Rough figures, taken from calculations and perturbed at random

GaN, +2 state of Mo on interstitial sites, wurtzite, unpaired electrons: 2 by approximate HSE06 -> migration energy (within the (0 0 1) plane) 1.87 eV
Al2O3, Li_int, q = +1, θ-phase by approximate HSE06 -> migration energy (along [0 1 0]) 0.74 eV
SiC (space group F-43m), N migration by the vacancy mechanism, 3C, on C's site, paired with a vacancy of C, charge +1 by approximate r2SCAN -> energy barrier for diffusion (excluding formation) (in all three dimensions) 3.95 eV
SiGe, ordered as zinc blende (the real alloy is random), O interstitial with charge 0 by approximate r2SCAN (remark: The final single points moved r2SCAN's barrier by -0.16 eV, so it depends on the k-points, or on which electronic state a run finds) -> energy barrier for diffusion (excluding formation) (in all three dimensions) 2.1 eV
rutile SnO2, K in interstitial configuration [+1] by approximate r2SCAN -> migration barrier (along [0 0 1]) 0.03 eV
Si3N4 (space group P63/m), Li migration by the interstitial mechanism, β-phase, charge +1 by approximate r2SCAN -> diffusion barrier (along [0 0 1]) 0.06 eV
CdTe (space group F-43m), Li interstitial carrying total charge +1, zinc-blende by approximate r2SCAN -> diffusion barrier (in all three dimensions) 0.16 eV
ZrSiO4, interstitially diffusing Sn in charge state +4, zircon-type by approximate HSE06 (remark: In r2SCAN a form with the displaced host atom further from the guest, or the host further rearranged, lies up to 0.6 eV below the lowest compact form) -> migration enthalpy (along [0 0 1]) 0.47 eV
zinc-blende ZnSe, Zr_int in charge state +2, unpaired electrons: 2 by approximate r2SCAN (remark: The search reached its limit of time before it had tried every likely hop, so a lower path is likelier than usual; If the spin changes on the way, to 0 unpaired electrons, the barrier in r2SCAN could be as low as 0.74 eV; If the spin changes on the way, to 0 unpaired electrons, the barrier in HSE06 could be as low as 0.90 eV) -> migration barrier (in all three dimensions) 1.01 eV
TiO2 (space group I41/amd), diffusing S interstitials in the +2 charge state, anatase by approximate r2SCAN -> migration barrier (in all three dimensions) 0.62 eV
AlN (space group P63mc), Mg(Al) diffusing via V(Al) carrying total charge -4, wurtzite by approximate HSE06 (remark: The guest and the vacancy have formal charges of one sign, so they may repel, and be kept together only by the definition) -> hopping barrier for long-range diffusion (within the (0 0 1) plane) 2.77 eV
BN (space group F-43m), interstitial Cl diffusion, zinc-blende, charge -1 by approximate r2SCAN (remark: The final single points moved r2SCAN's barrier by +0.13 eV, so it depends on the k-points, or on which electronic state a run finds; At the highest saddle the closed shell isn't the lowest electronic state; If the spin changes on the way, to 2 unpaired electrons, the barrier in r2SCAN in the smaller cell could be as low as 2.69 eV) -> migration enthalpy (in all three dimensions) 2.94 eV
Ga2O3 (space group C2/m), Al(Ga) diffusing via V(Ga) [-3], β-phase by approximate r2SCAN (remark: r2SCAN's barrier changed by -0.31 eV from the smaller supercell to the larger, so it may not be converged in the cell's size) -> migration barrier (along [0 1 0]) 2.28 eV
La2O3 (space group P-3m1), interstitial N atoms carrying total charge +3, hexagonal by approximate HSE06 -> migration barrier (within the (0 0 1) plane) 0.36 eV
bixbyite Sc2O3, Ru atom at an interstitial site, q = +1, unpaired electrons: 1 by approximate HSE06 -> diffusion barrier (in all three dimensions) 2.08 eV
MgO (space group Fm-3m), C migration by the interstitial mechanism, rock-salt, charge 0, unpaired electrons: 2 by approximate r2SCAN -> rate-limiting migration barrier (in all three dimensions) 2.95 eV